According to ML-r2SCAN, Ca$_{3}$Ti$_{4}$InIrAu in P$\bar{3}$m1 has a reflectance dip wavelength of 465 nm.
At the ML-r2SCAN+rVV10 shifted to the HSE06 gap level, Cs$_{12}$Y$_{3}$ScBi$_{8}$ in Pmma shows a predicted absorption threshold measured from the band-gap energy of 0.37 eV.